KReAs3O8 (Cm, #8) | ML-HSE06 hybrid DFT | estimated minimum direct energy gap 3.0 eV
BiTiBO5 (P31, #144) | ML-r2SCAN meta-GGA | estimated minimum direct energy gap 3.6 eV
MgAlO3 (Cmcm, #63) | ML-r2SCAN+U | estimated minimum direct energy gap 2.3 eV
johannsenite (CaMnSi2O6) | ML-HSE06 hybrid DFT | estimated minimum direct energy gap 4.7 eV
Mg2Ni2Te2SeSO14 (P-1) | ML-HSE06 hybrid DFT | estimated minimum direct energy gap 4.9 eV
Sr2AgAsI2 (P63/mmc) | ML-r2SCAN meta-GGA | estimated minimum direct energy gap 1.2 eV
PdBr2 (P21/c, #14) | ML-r2SCAN+rVV10 | estimated minimum direct energy gap 1.1 eV
CsBiS (Cmcm, #63) | ML-HSE06 hybrid DFT | estimated minimum direct energy gap 1.1 eV
TlAlF6 (P312) | ML-r2SCAN meta-GGA | estimated minimum direct energy gap 3.9 eV
In2Si4Ag2HgAs12 (I-4, #82) | ML-r2SCAN meta-GGA | estimated minimum direct energy gap 0.8 eV
RbBa2Ga2F11 (I4/mmm, #139) | ML-r2SCAN meta-GGA | estimated minimum direct energy gap 7.3 eV
Ca2CuHfO6 (P21/c, #14) | ML-r2SCAN+U | estimated minimum direct energy gap 0.7 eV
PbSr3Cl8 (R-3m) | ML-r2SCAN+rVV10 | estimated minimum direct energy gap 4.6 eV
Al2B4S9 (P42/n, #86) | ML-r2SCAN meta-GGA | estimated minimum direct energy gap 2.7 eV
Si14H15Cl2HgAs3 (P-1, #2) | ML-HSE06 hybrid DFT | estimated minimum direct energy gap 2.7 eV
K2SiSn2Se6 (P-1, #2) | ML-r2SCAN+rVV10 | estimated minimum direct energy gap 1.9 eV
GeVO4 (P2/c, #13) | ML-r2SCAN+U | estimated minimum direct energy gap 1.3 eV
K3CrBr6 (R-3c, #167) | ML-r2SCAN+U+rVV10 | estimated minimum direct energy gap 2.4 eV
CsScNbO6 (Imma, #74) | ML-r2SCAN meta-GGA | estimated minimum direct energy gap 0.6 eV
Cs3K2TlF6 (C2/m, #12) | ML-HSE06 hybrid DFT | estimated minimum direct energy gap 5.5 eV
Rb2Cu3TiF12 (P21/c, #14) | ML-r2SCAN+U | estimated minimum direct energy gap 2.8 eV
VWF8 (P21, #4) | ML-r2SCAN+U+rVV10 | estimated minimum direct energy gap 1.2 eV
LaTa3O9 (P21, #4) | ML-HSE06 hybrid DFT | estimated minimum direct energy gap 4.7 eV
KRbBa2Br6 (R3) | ML-r2SCAN+rVV10 | estimated minimum direct energy gap 5.0 eV
Cs3Sc2I9 (P63/mmc, #194) | ML-HSE06 hybrid DFT | estimated minimum direct energy gap 2.9 eV
RbCeCu2F8 (I422, #97) | ML-r2SCAN+U | estimated minimum direct energy gap 0.3 eV
Au3InGeS5 (P1, #1) | ML-r2SCAN meta-GGA | estimated minimum direct energy gap 1.6 eV
NaScGeSe3 (P21/m, #11) | ML-HSE06 hybrid DFT | estimated minimum direct energy gap 1.6 eV
LiMnTi(PO4)2F2 (P1, #1) | ML-HSE06 hybrid DFT | estimated minimum direct energy gap 3.1 eV
Si8Sb8SO3 (P31m) | ML-rev-vdW-DF2 | estimated minimum direct energy gap 0.4 eV
FrAuCeTe3 (Cmcm, #63) | ML-HSE06 hybrid DFT | estimated minimum direct energy gap 1.2 eV
RbLiNpTe3 (Cmcm) | ML-HSE06 hybrid DFT | estimated minimum direct energy gap 1.4 eV